Learned estimates of DFT results (not calculations):

We ran ML-r²SCAN on Sc3MgN4 (Immm) and found that its mean interband ε2 from 800 to 2500 nm is 8.3.